Machine-learning estimates, not calculations

compound, space group, system, method, result
MgO, Fm-3m, "C_i(+2), rock-salt", ML-estimated r2SCAN, migration barrier 2.08 eV
Ru, P63/mmc, "vacancy-mediated As diffusion, hcp, on Ru's site, paired with a vacancy of Ru", estimated r2SCAN, hopping barrier for long-range diffusion 1.98 eV